Predictions of a model fitted to DFT (not simulated directly)

[ML-r²SCAN+rVV10] Ga (010) deposited on Li₃PO₄ (010) (remark: this method failed a lab check): separation work = 0.34 J/m^2